Estimated by a model fitted to DFT

Compound & Method & Remark & Work of separation [J/m²] \\
\hline
CsCl-type PrHg(110) grown on tetragonal BaWO4(001) & ML-predicted r2SCAN+rVV10 & this method failed a lab check: work of separation & 0.86 \\